ML estimates for materials that may not exist (not calculations).

## Ca2Hf2Lu3Na3O12 (I4/m, no. 87)
ML-HSE results
low-frequency dielectric constant: 17

## double perovskite Ba2INaO6
ML-r²SCAN results
low-frequency dielectric constant: 13

## Al2BiO6Y (Pmc21, no. 26)
ML-r2SCANh results
low-frequency dielectric constant: 33

## CeCoCr2O8 (Cm, no. 8)
ML-r2SCAN+U and HSE06 results
low-frequency dielectric constant: 12

## GaLi3Sb2Se6 (P-1, no. 2)
ML-r²SCAN results
low-frequency dielectric constant: 26

## Ca2Hg2O12Ti3Zr (C2, no. 5)
ML-r²SCAN results
low-frequency dielectric constant: 65

## H8Mg2RaRu (P42/mmc, no. 131)
ML-r²SCAN results
low-frequency dielectric constant: 12

## Sr3Ga4CuGeS13 (I-4)
ML-r²SCAN results
low-frequency dielectric constant: 14

## CoCr4InNaS9 (C2, no. 5)
ML-r²SCAN results
low-frequency dielectric constant: 13

## RbLiNp2S4 (P1)
ML-r2SCANh results
low-frequency dielectric constant: 14

## As2Gd24O41 (P222, no. 16)
ML-r²SCAN results
low-frequency dielectric constant: 15

## ordered In1.5Ga0.5O3 (R3, no. 146)
ML-r²SCAN results
low-frequency dielectric constant: 13

## SrErCuS3 (Cmcm)
ML-r²SCAN results
low-frequency dielectric constant: 14

## In2Ni2O19P4Sr2 (Ima2, no. 46)
ML-HSE results
low-frequency dielectric constant: 11

## Ga3AsTe2Se (Cm)
ML-r2SCAN and r2SCAN+rVV10 results
low-frequency dielectric constant: 13

## AuF6Zr (P63, no. 173)
ML-r²SCAN results
low-frequency dielectric constant: 8

## BaMnO9Si3 (P-6c2, no. 188)
ML-r2SCAN+U and HSE06 results
low-frequency dielectric constant: 8

## samarium pyrogermanate (Sm2Ge2O7) (Fd-3m, no. 227)
ML-r²SCAN results
low-frequency dielectric constant: 17

## sulfur trioxide (SO3) (P21/c, no. 14)
ML-r²SCAN results
low-frequency dielectric constant: 4.7

## Mn2O8Tc2Zn (P21/c, no. 14)
ML-r2SCAN+U and HSE06 results
low-frequency dielectric constant: 17

## CsGdK2O8P2 (P-3m1, no. 164)
ML-r²SCAN results
low-frequency dielectric constant: 9

## Ca2ZnMoO6 (P21/c)
ML-r²SCAN results
low-frequency dielectric constant: 33

## Ca2KN4Tc (Pmn21, no. 31)
ML-r²SCAN results
low-frequency dielectric constant: 10

## AgBr2ClTl2 (Cmc21, no. 36)
ML-r2SCAN+rVV10 and HSE06 results
low-frequency dielectric constant: 15